Neural-network predictions (not first-principles results).

HgGaF$_{6}$ (R$\bar{3}$, no. 148) by ML-r2SCAN+U -> hole mass (in the ab plane) 7.9 m_e
Ca2PtFe3 (Fmmm) by ML-r2SCAN meta-GGA -> reflectance (dip in reflectance) 45.7 %